Task: estimate the ML-r2SCAN+rVV10 result for double-layer HfTeS (remark: this method failed a lab check).
Answer: work of separation 0.278 J/m²